Surrogate-model predictions

Calculations on Be on Al's site next to Hf on Al's site in α-Al2O3 [R-3c] with estimated HSE06 yield a binding energy (positive if they attract) (Be_Al(-1) + Hf_Al(-1) → Be_Al–Hf_Al(-2)) of 0.08 eV.
Calculations on the B_Si-Ga_Si complex in silicon with ML-predicted HSE06 yield a neutral-state association energy of 0.2 eV.
Calculations on Al on In's site next to Mg on Ga's site in crystalline InGaZnO4, with Ga and Zn ordered in rows with ML-estimated HSE06 (remark: shallow levels aren't counted) yield a transition level below conduction band (0/-1) of 2.44 eV.
With ML-estimated HSE06, we obtain for the first-neighbour pair formed by one Al atom in place of a host Hf atom and a single O vacancy in HfZrO4 [Pc] (an ordered alloy) an association energy for Al_Hf(-1) + v_O(+1) → Al_Hf–v_O(0) of 0.72 eV.